Machine-learning estimates.

With ML-DFT-r2SCAN, we obtain for ZnAg4Ca [Cmcm] an ωp of 5.62 eV.
Calculations on TiBiGeO6 [P-31c] with ML-DFT-r2SCAN yield an ωp of 2.45 eV.
With ML-DFT-r2SCAN, we obtain for Ni13Ga23Sc4 [R3m] an ωp of 2.96 eV.
Calculations on Sc7Ni10SnB13 [P-6m2] with ML-DFT-r2SCAN yield an ωp of 2.44 eV.
Calculations on FeHgBa2O6 [Fm-3m] with ML-r²SCAN+U yield an ωp of 2.75 eV.
Calculations on MgTi2Ni [Cmcm] with ML-DFT-r2SCAN yield a ħω_p (r²SCAN) of 2.57 eV.
Calculations on Au6Rh4Fe2V9 [I4/mmm] with ML-DFT-r2SCAN yield an ωp of 2.90 eV.
Calculations on Ag4SeF3 [P2/c] with ML-DFT-r2SCAN yield an ωp of 1.75 eV.
Calculations on ordered NiGe0.75Si0.25 [R3] with ML-DFT-r2SCAN yield a ħω_p (r²SCAN) of 3.82 eV.
With ML-r²SCAN+rVV10, we obtain for Ir2Bi4In4La [Cmcm] an ωp of 2.75 eV.
Calculations on Zn2Au4Sr [I4/mmm] with ML-DFT-r2SCAN yield an ωp of 5.46 eV.
Calculations on ordered Hf2ZrAl0.75Ga2.25FeCu2 [P1] with ML-DFT-r2SCAN yield an ωp of 1.55 eV.